KPuBi2Te2S3 (C2) by ML-r²SCAN+rVV10 → E_form -0.98 eV atom⁻¹